Estimates for ideal, clean interfaces

- hexagonal Co(10-11)/trigonal Si3N4(10-10) stack: estimated r2SCAN+rVV10 (remark: this method failed a lab check: work of separation) work of separation W_sep 2.7 J m⁻²
- Cu2ZnGeTe4(001)/CaGeN2(001) stack: estimated r2SCAN+rVV10 work of separation W_sep 1.3 J m⁻²
- zircon-structured HfSiO4(101)/Cr(110) interface: estimated r2SCAN+rVV10 (remark: this method failed a lab check: a work of adhesion's change between two substrates) work of separation W_sep 1.6 J m⁻²
- NbPd3(001)/Cr(100) stack: estimated r2SCAN+rVV10 work of separation W_sep 3.8 J m⁻²
- Ti2O(0001)/LaCu2(10-10) stack: estimated r2SCAN+rVV10 work of separation W_sep 3.5 J m⁻²
- Fm-3m K2Te(111) on R-3m CuAlO2(01-12): estimated r2SCAN+rVV10 work of separation W_sep 0.3 J m⁻²
- Pm-3m TiRe(100) on Pnma PdSi(101): estimated r2SCAN+rVV10 work of separation W_sep 4.6 J m⁻²
- RbLuS2(0001)/CaGeN2(110) stack: estimated r2SCAN+rVV10 work of separation W_sep 0.2 J m⁻²